Neural-network predictions for possibly hypothetical materials (not simulated directly)

ordered Na0.5Rb1.5S (Fd-3m, #227) | ML-r2SCAN meta-GGA | mass density: 2.82 g/cm³
Si9H10ClFO2S (P-1, #2) | ML-HSE06 hybrid DFT | estimated E_gap with SO coupling: 3.59 eV
Cs15Cd2Pb3Br9Cl16 (P21, #4) | ML-r2SCAN+rVV10 shifted to the HSE06 gap | Abbe's number: 27.7
CaY2SiAs (I4mm) | ML-r2SCAN meta-GGA | reflectivity (650 nm): 38.4 %